Estimates from a network trained on simulations

Calculations on Sr3Mn2TaO9 (Pna2_1, no. 33) with ML-r2SCAN+U yield a valence-band hole effective mass of 0.77 m0.
With ML-r2SCAN+rVV10, we obtain for Ca8Te3SeCl8 (P1, no. 1) a valence-band hole effective mass of 1.46 m0.